These calculated values have been blurred a little, so none is exact.

We consider C2/c SnNb2O6(100) on Pbca HfO2(011), for which the approximate r2SCAN+rVV10 with HSE06 band edges conduction-band edge of SnNb2O6 above that of HfO2 is about -1.81 eV.
Next is a C–Ti defect pair (C_Si–Ti_Si) in beta-silicon nitride, where approximate PBE0 puts the E(2-/3-) - E_VBM at 5.33 eV.
In approximate r2SCAN, the relative energy when replacing Ge in the 4th Ge atomic layer (main interface site taken as zero) associated with Bi in place of Ge at the interface of GaAs on Ge(110) (1.46×10¹⁴ per cm²) is about 0.0 eV.
With approximate HSE06, the E_CBM - E(+/0) for a Ti–Y defect pair (Ti_Zr–Y_Zr) in monoclinic zirconium dioxide (P2_1/c, monoclinic) (remark: the host may rearrange around Ti_Zr–Y_Zr(+1)) is 4.85 eV.
The approximate r2SCAN value of the grain boundary segregation free energy for Pt with Mo in solid solution (700 K) is 0.3 eV.
